# A fitted model's guesses for real and hypothetical materials

1. Sn(100) on YOF(0001) (rhombohedral oxyfluoride structure): ML-r2SCAN+rVV10 with HSE06 band edges Schottky barrier to the conduction band 3.10 eV
2. film of cadmium(0001) on rock salt-structured potassium bromide (001): ML-r2SCAN+rVV10 with HSE06 band edges Schottky barrier to the conduction band 2.37 eV
3. Nb(110) on C(111) (diamond structure): ML-r2SCAN+rVV10 with HSE06 band edges Schottky barrier to the conduction band 4.03 eV
4. film of magnesium(0001) on fluorite-structured lead fluoride (111): ML-r2SCAN+rVV10 with HSE06 band edges Schottky barrier to the conduction band 1.50 eV
5. film of platinum(001) on scheelite-structured strontium molybdate (001): ML-r2SCAN+rVV10 with HSE06 band edges Schottky barrier to the conduction band 1.60 eV
6. film of strontium(111) on Sr-terminated orthorhombic perovskite-structured strontium stannate (010): ML-r2SCAN+rVV10 with HSE06 band edges Schottky barrier to the conduction band -0.20 eV
7. film of titanium nitride (001) on β-NaFeO2-structured magnesium silicon nitride (010): ML-r2SCAN+rVV10 with HSE06 band edges Schottky barrier to the conduction band 2.52 eV
8. film of iridium(111) on zircon-structured yttrium phosphate (100): ML-r2SCAN+rVV10 with HSE06 band edges Schottky barrier to the conduction band 4.24 eV
9. film of rhenium(0001) on matlockite-structured lanthanum oxybromide (001): ML-r2SCAN+rVV10 with HSE06 band edges Schottky barrier to the conduction band 1.42 eV
10. film of vanadium(110) on silica(111) (α-cristobalite type): ML-r2SCAN+rVV10 with HSE06 band edges Schottky barrier to the conduction band 3.70 eV
11. film of iron(110) on zinc blende-structured boron arsenide (110): ML-r2SCAN+rVV10 with HSE06 band edges Schottky barrier to the conduction band 1.32 eV
12. film of antimony(0001) on lithiophosphate-structured lithium phosphate (110): ML-r2SCAN+rVV10 with HSE06 band edges Schottky barrier to the conduction band 5.33 eV
13. film of iron(110) on spinel-structured magnesium aluminate (001): ML-r2SCAN+rVV10 with HSE06 band edges Schottky barrier to the conduction band 3.01 eV
14. film of CuPd(110) on olivine-structured beryllium aluminate (101): ML-r2SCAN+rVV10 with HSE06 band edges Schottky barrier to the conduction band 5.03 eV
15. Nb(110) on WO3(010) (monoclinic tungsten trioxide structure): ML-r2SCAN+rVV10 with HSE06 band edges Schottky barrier to the conduction band -0.14 eV
16. film of platinum(111) on rhombohedral perovskite-structured lanthanum aluminate (11−20): ML-r2SCAN+rVV10 with HSE06 band edges Schottky barrier to the conduction band 2.35 eV
17. NiAl(110) on SiO2(101) (α-cristobalite structure): ML-r2SCAN+rVV10 with HSE06 band edges Schottky barrier to the conduction band 3.93 eV
18. Cd(0001) on Ca-ended CaZrO3(010) (orthorhombic perovskite structure): ML-r2SCAN+rVV10 with HSE06 band edges Schottky barrier to the conduction band 2.12 eV
19. Bi(0001) on NaF(110) (rock salt structure): ML-r2SCAN+rVV10 with HSE06 band edges Schottky barrier to the conduction band 4.17 eV
20. film of rhodium(001) on X1 oxyorthosilicate-structured lanthanum oxyorthosilicate (−101): ML-r2SCAN+rVV10 with HSE06 band edges Schottky barrier to the conduction band 3.17 eV
21. film of thallium(0001) on B-type pentoxide-structured niobium pentoxide (111): ML-r2SCAN+rVV10 with HSE06 band edges Schottky barrier to the conduction band 0.50 eV
22. Bi(0001) on ZnTiO3(0001) (ilmenite structure): ML-r2SCAN+rVV10 with HSE06 band edges Schottky barrier to the conduction band 2.25 eV
23. film of lead(111) on lithium metasilicate-structured lithium metasilicate (100): ML-r2SCAN+rVV10 with HSE06 band edges Schottky barrier to the conduction band 3.55 eV
24. film of cobalt(0001) on rhombohedral perovskite-structured lanthanum aluminate (11−20): ML-r2SCAN+rVV10 with HSE06 band edges Schottky barrier to the conduction band 1.56 eV
25. AgMg(110) on LiAlO2(100) (γ-LiAlO2 structure): ML-r2SCAN+rVV10 with HSE06 band edges Schottky barrier to the conduction band 1.75 eV
26. film of lanthanum(111) on Zr-terminated orthorhombic perovskite-structured calcium zirconate (010): ML-r2SCAN+rVV10 with HSE06 band edges Schottky barrier to the conduction band 1.01 eV
27. film of tantalum(110) on rock salt-structured sodium chloride (110): ML-r2SCAN+rVV10 with HSE06 band edges Schottky barrier to the conduction band 1.73 eV
28. film of iridium(001) on zircon-structured yttrium orthovanadate (110): ML-r2SCAN+rVV10 with HSE06 band edges Schottky barrier to the conduction band 0.75 eV
29. film of copper(111) on rock salt-structured strontium oxide (001): ML-r2SCAN+rVV10 with HSE06 band edges Schottky barrier to the conduction band 2.49 eV
30. film of osmium(0001) on silicon carbide (11−20) (4H type): ML-r2SCAN+rVV10 with HSE06 band edges Schottky barrier to the conduction band 1.68 eV
31. film of nickel monoaluminide (110) on ilmenite-structured zinc metatitanate (10−14): ML-r2SCAN+rVV10 with HSE06 band edges Schottky barrier to the conduction band 1.16 eV
32. Pt(111) on MgAl2O4(001) (spinel structure): ML-r2SCAN+rVV10 with HSE06 band edges Schottky barrier to the conduction band 4.16 eV